Estimated by a model fitted to DFT

Compound, Functional, Remark, Interface separation energy [J/m²]
Ama2 Sr2GeSe4(010)/F-43m GaSb(110) interface, estimated r2SCAN+rVV10, -, 0.53
P4/mmm FePt(001)/R-3m CuInO2(11-20) interface, estimated r2SCAN+rVV10, this method failed a lab check: work of separation, 2.01